Surrogate-model predictions

| formula | symmetry | system | theory | result |
|---|---|---|---|---|
| β-Ga2O3 | No. 12 | tellurium–fluorine complex (Te_O–F_O) | ML-predicted HSE06 | E_bind (F_O[1+] + Te_O[0] -> (F_O–Te_O)[1+], positive means attraction) 0.3 eV |
| wurtzite GaN | P63mc | interstitial Be next to interstitial Ni | ML-predicted HSE06 | E_bind (EF at midgap, positive means attraction) 0 eV |
| w-AlN | - | tungsten–iron complex (W_Al–Fe_Al) | ML-estimated HSE06 | E_bind (Fe_Al[0] + W_Al[1+] -> (Fe_Al–W_Al)[1+], positive means attraction) 0.49 eV |
| zincite (ZnO) | - | gallium–carbon complex (Ga_Zn–C_O) | ML-predicted HSE06 | E_bind (C_O[1-] + Ga_Zn[1+] -> (C_O–Ga_Zn)[0], positive means attraction) 1 eV |
| ordered Hf0.5Zr0.5O2 | No. 7 | tantalum–sodium complex (Ta_Hf–Na_Hf), alloy in an ordered configuration | ML-HSE06 | E_bind (Na_Hf[0] + Ta_Hf[1+] -> (Na_Hf–Ta_Hf)[1+], positive means attraction) 0.24 eV |
| 2H-MoS2 | P63/mmc | Re on Mo's site next to interstitial Cr | surrogate HSE06 | E_bind (Re_Mo[1+] + Cr_i[2+] -> (Re_Mo–Cr_i)[3+], positive means attraction) -0.85 eV |
| anatase (TiO2) | - | sodium–phosphorus complex (Na_i–P_Ti) | ML-HSE06 | E_bind (P_Ti[1-] + Na_i[1+] -> (P_Ti–Na_i)[0], positive means attraction) 0.44 eV |
| alpha-Al2O3 | R-3c | Ca on Al's site next to interstitial Li | estimated HSE06 | E_bind (neutral defects, positive means attraction) 7.66 eV |
| c-In2O3 | - | potassium–silver complex (K_i–Ag_In) | ML-estimated HSE06 | E_bind (EF at the CBM, positive means attraction) 1.2 eV |
| CaF2 | Fm-3m | Li on Ca's site next to Ti on Ca's site | surrogate HSE06 | E_bind (Li_Ca[1-] + Ti_Ca[1+] -> (Li_Ca–Ti_Ca)[0], positive means attraction) 0.58 eV |
| Ge-I | - | silicon–chlorine complex (Si_Ge–Cl_Ge) | ML-predicted HSE06 | E_bind (Cl_Ge[2+] + Si_Ge[0] -> (Cl_Ge–Si_Ge)[2+], positive means attraction) 0.13 eV |
| zircon (ZrSiO4) | - | oxygen–hafnium complex (O_i–Hf_Si) | ML-predicted HSE06 | E_bind (EF at the VBM, positive means attraction) 0.67 eV |
| monoclinic HfO2 | P21/c | S on O's site next to interstitial C | ML-predicted HSE06 | E_bind (S_O[0] + C_i[3-] -> (S_O–C_i)[3-], positive means attraction) 0.69 eV |
| 4H-SiC | - | bismuth–silver complex (Bi_C–Ag_Si) | surrogate HSE06 | E_bind (Ag_Si[0] + Bi_C[2+] -> (Ag_Si–Bi_C)[2+], positive means attraction) 1.59 eV |
| rutile SnO2 | P42/mnm | Ge on Sn's site next to Ge on Sn's site | ML-predicted HSE06 | E_bind (neutral defects, positive means attraction) -0.06 eV |
| monoclinic ZrO2 | No. 14 | chlorine–arsenic complex (Cl_O–As_O) | estimated HSE06 | E_bind (As_O[3+] + Cl_O[1+] -> (As_O–Cl_O)[4+], positive means attraction) 0.3 eV |
| periclase (MgO) | - | vacancy–yttrium complex (v_Mg–Y_Mg) | surrogate HSE06 | E_bind (Y_Mg[1+] + v_Mg[1-] -> (Y_Mg–v_Mg)[0], positive means attraction) 0.81 eV |
| rhombohedral LaAlO3 | - | vacancy–tungsten complex (v_Al–W_La) | ML-HSE06 | E_bind (EF at midgap, positive means attraction) 1.84 eV |
| beta-Si3N4 | P63/m | C on N's site next to Se on N's site | ML-estimated HSE06 | E_bind (C_N[1-] + Se_N[1-] -> (C_N–Se_N)[2-], positive means attraction) -0.24 eV |
| c-Si | - | hydrogen–copper complex (H_i–Cu_i) | ML-HSE06 | E_bind (EF at the VBM, positive means attraction) -0.21 eV |
| tetragonal SrTiO3 | - | gallium–gallium complex (Ga_O–Ga_O) | surrogate HSE06 | E_bind (Ga_O[0] + Ga_O[0] -> (Ga_O–Ga_O)[0], positive means attraction) 1.02 eV |
| zinc blende GaAs | No. 216 | magnesium–lanthanum complex (Mg_Ga–La_Ga) | ML-HSE06 | E_bind (La_Ga[0] + Mg_Ga[1-] -> (La_Ga–Mg_Ga)[1-], positive means attraction) 0.02 eV |
| α-quartz SiO2 | No. 154 | sodium–copper complex (Na_i–Cu_i) | ML-predicted HSE06 | E_bind (EF at the CBM, positive means attraction) -0.01 eV |
| alpha-quartz GeO2 | P3121 | Mg on Ge's site next to N on O's site | ML-predicted HSE06 | E_bind (Mg_Ge[2-] + N_O[1-] -> (Mg_Ge–N_O)[3-], positive means attraction) -1.98 eV |